Estimated by a model fitted to DFT

{"compound": "cubic NaCl(100) with a tetragonal MoSi2(001) overlayer", "method": "surrogate r2SCAN+rVV10", "remark": "this method failed a lab check: work of separation", "work of separation W_sep [J/m²]": 0.36}
{"compound": "TiN(001) on TaN-ended Ta2N(10−11) (ε-Fe2N structure)", "method": "surrogate r2SCAN+rVV10", "remark": "this method has passed no lab check, and failed one on pairs that react", "work of separation W_sep [J/m²]": 1.82}
{"compound": "cubic Ar(111) with a tetragonal SnO2(100) overlayer", "method": "surrogate r2SCAN+rVV10", "work of separation W_sep [J/m²]": 0.16}
{"compound": "Ir(111) bonded to YSi(111)", "method": "surrogate r2SCAN+rVV10", "remark": "this method has passed no lab check, and failed one on pairs that react", "work of separation W_sep [J/m²]": 3.98}
{"compound": "Pt3Sn(111) on NbSi2(0001) (C40 structure)", "method": "surrogate r2SCAN+rVV10", "remark": "this method has passed no lab check, and failed one on pairs that react", "work of separation W_sep [J/m²]": 3.78}
{"compound": "orthorhombic Ba3P4(110) with an orthorhombic ScGe(010) overlayer", "method": "surrogate r2SCAN+rVV10", "remark": "this method failed a lab check: work of separation", "work of separation W_sep [J/m²]": 0.91}
{"compound": "cubic SrCl2(110) with an orthorhombic BiVO4(010) overlayer", "method": "surrogate r2SCAN+rVV10", "work of separation W_sep [J/m²]": 0.62}
{"compound": "W(110) bonded to Sn-terminated SrSnO3(010)", "method": "surrogate r2SCAN+rVV10", "remark": "this method failed a lab check: a work of adhesion's change between two substrates", "work of separation W_sep [J/m²]": 3.22}
{"compound": "Im-3m Nb(110) on P-6m2 MoP(10-11)", "method": "surrogate r2SCAN+rVV10", "work of separation W_sep [J/m²]": 4.56}
{"compound": "trigonal Sc2C(0001) with a cubic Ir(111) overlayer", "method": "surrogate r2SCAN+rVV10", "work of separation W_sep [J/m²]": 4.86}
{"compound": "hexagonal SrAg5(11-21) with a cubic ZrRh3(111) overlayer", "method": "surrogate r2SCAN+rVV10", "work of separation W_sep [J/m²]": 2.64}
{"compound": "rhombohedral LaSb5O12(10-14) with a face-centered cubic Ni(100) overlayer", "method": "surrogate r2SCAN+rVV10", "remark": "this method failed a lab check: work of separation", "work of separation W_sep [J/m²]": 1.98}
{"compound": "Tl(0001) bonded to SrMoO4(001)", "method": "surrogate r2SCAN+rVV10", "remark": "this method failed a lab check: a work of adhesion's change between two substrates", "work of separation W_sep [J/m²]": 0.41}
{"compound": "tetragonal MoSi2(101) with a cubic Fe4N(110) overlayer", "method": "surrogate r2SCAN+rVV10", "work of separation W_sep [J/m²]": 3.76}
{"compound": "anti-ThCr2Si2-type La2BiO2(103) with a hexagonal Ti2InN(0001) overlayer", "method": "surrogate r2SCAN+rVV10", "work of separation W_sep [J/m²]": 2.41}
{"compound": "Na(110) bonded to Mo-terminated Mo3Si(001)", "method": "surrogate r2SCAN+rVV10", "remark": "this method has passed no lab check, and failed one on pairs that react", "work of separation W_sep [J/m²]": 1.34}
{"compound": "orthorhombic Si2CN4(100) with an orthorhombic Ta3I7(001) overlayer", "method": "surrogate r2SCAN+rVV10", "work of separation W_sep [J/m²]": 0.3}
{"compound": "tetragonal MoO2(100) with a TaN(10-10) [P-62m] overlayer", "method": "surrogate r2SCAN+rVV10", "work of separation W_sep [J/m²]": 2.66}
{"compound": "orthorhombic Te2SO7(010) with a fcc Cu(100) overlayer", "method": "surrogate r2SCAN+rVV10", "remark": "this method failed a lab check: work of separation", "work of separation W_sep [J/m²]": 0.38}
{"compound": "hexagonal YB2(10-11) with a cubic Ir(111) overlayer", "method": "surrogate r2SCAN+rVV10", "work of separation W_sep [J/m²]": 4.31}
{"compound": "Pm-3m NdHg(110) on Pmmn Cu3Al(001)", "method": "surrogate r2SCAN+rVV10", "work of separation W_sep [J/m²]": 2.31}
{"compound": "cubic SrPd2(110) with a cubic Ba3SnO(110) overlayer", "method": "surrogate r2SCAN+rVV10", "work of separation W_sep [J/m²]": 1.53}
{"compound": "cubic NiAl(110) with a hexagonal Cr2AlC(10-10) overlayer", "method": "surrogate r2SCAN+rVV10", "work of separation W_sep [J/m²]": 2.4}
{"compound": "P-3m1 Ge2As2Te5(0001) on Cmcm NaAlF4(010)", "method": "surrogate r2SCAN+rVV10", "work of separation W_sep [J/m²]": 0.23}